Machine-learning estimates, not calculations

ML-estimated HSE06 predicts that an extra F atom between lattice sites and an interstitial N atom on neighbouring sites in diamond cubic Si (Fd-3m) has a binding energy (positive if they attract) (F_i(+1) + N_i(-1) → F_i–N_i(0)) of 2.15 eV.
surrogate HSE06 gives Ni at a Ge site next to the Ge vacancy in quartz-type GeO2 (remark: shallow levels aren't counted) a +1/0 thermodynamic level (from VBM) of 0.86 eV.
ML-HSE06 predicts that Ta on the Zn sublattice next to a single Ti atom replacing Zn in InGaZnO4 (P2/m) (an ordered alloy) has a binding energy of the neutral pair of -0.44 eV.
ML-predicted HSE06 predicts that the Mg_Ga-Na_Ga pair in wurtzite GaN has a charge-neutral pair binding energy of 0.82 eV.
ML-estimated HSE06 predicts that a Be_Zr substitution beside an Al_Zr substitution in monoclinic ZrO2 (P21/c) (remark: shallow levels aren't counted) has a +2/+1 transition level relative to the CBM (downward) of 4.72 eV.
ML-predicted HSE06 predicts that Se in place of one O atom beside Ga on the Al site in θ-Al2O3 (C2/m) has a pair binding energy (Ga_Al(0) + Se_O(0) → Ga_Al–Se_O(0)) of 0.22 eV.
ML-HSE predicts that Li incorporated on the Si sublattice neighboring vanadium incorporated on the C sublattice in 4H-silicon carbide (remark: shallow levels aren't counted) has a (+/2+) charge transition level above the VBM of 0.4 eV.
ML-estimated HSE06 gives a complex of Al on the Mo site and a Re atom occupying a Mo site in 2H-MoS2 a reaction energy gain for Al_Mo(-2) + Re_Mo(+1) → Al_Mo–Re_Mo(-1) of 0.85 eV.